Surrogate-model predictions

Pm-3m LaPd3(111) on Cmcm TiSi2(010) | ML-predicted r2SCAN+rVV10 | work per unit area to separate the interface into two free surfaces: 2.85 J/m²
orthorhombic FeAl<sub>6</sub>(111)/orthorhombic hafnium monosilicide (001) junction | ML-predicted r2SCAN+rVV10 | work per unit area to separate the interface into two free surfaces: 2.51 J/m²
cubic silver(111)/cubic triiron aluminide (110) junction | ML-predicted r2SCAN+rVV10 | work per unit area to separate the interface into two free surfaces: 2.74 J/m²
hexagonal yttrium disilicide (10-10)/tetragonal silver gallium telluride (103) junction | ML-predicted r2SCAN+rVV10 (remark: this method failed a lab check: work of separation) | work per unit area to separate the interface into two free surfaces: 0.74 J/m²